Estimates from a network trained on simulations for possibly hypothetical materials

formula; symmetry; case; theory; formation energy E_f [eV]
CsAsO3; P21/c, monoclinic; neutral vacancy on the Cs sublattice, at the Cs-rich extreme; ML-r²SCAN; 6.01
Bi4GaS7; R-3m, rhombohedral; neutral vacancy on the S sublattice, at the S-rich extreme; ML-r2SCAN+rVV10; 0.89
RhNiSr2O6; P21/c, monoclinic; neutral vacancy on the O sublattice, at the O-rich extreme; ML-r2SCAN+U; 1.56
ZrBi2CaS6; P21/c, monoclinic; neutral vacancy on the Bi sublattice, at the Bi-rich extreme; ML-r²SCAN; 3.35